Machine-learning estimates for real and hypothetical materials:

SiO(SeO$_3$) (space group P2$_1$/c, #14), (010) slab; ML-r2SCAN+rVV10; E$_{surf}$ 0.30 J/m^2
molybdenum aluminum nitride (Mo$_2$Al$_2$N) (space group P6$_3$/mmc, #194), (10-10) slab; ML-r²SCAN; E$_{surf}$ 1.72 J/m^2
Rb12Mn5GeSe12 (space group P1), (001) surface; ML-r2SCAN+rVV10; E$_{surf}$ 0.29 J/m^2
Mn-Cu-Ag compound MnCu$_4$Ag$_3$ (space group I4/mmm, #139), (116) slab; ML-r²SCAN; E$_{surf}$ 1.31 J/m^2